Machine-learning estimates, not calculations

Task: estimate the ML-estimated HSE06 result for a defect pair of the copper interstitial and the lithium interstitial ($\mathrm{Cu_{i}}$–$\mathrm{Li_{i}}$) in alpha-quartz SiO$_{2}$ [P3$_{2}$21] (remark: shallow levels aren't counted).
Answer: (2+/0) CTL above the VBM 4.38 eV

Q: What does estimated HSE06 give for interstitial cobalt ($\mathrm{Co_{i}}$) diffusion in 4H-SiC [P6$_{3}$mc] (q = 0)?
A: The migration barrier is 1.42 eV.